Estimates for ideal, clean interfaces

crystal	method	remark	work of separation W_sep [J/m2]
Co2MnAl (111) on a Sr2NI (0001) substrate	ML-predicted r²SCAN+rVV10	this method failed a lab check: work of separation	0.63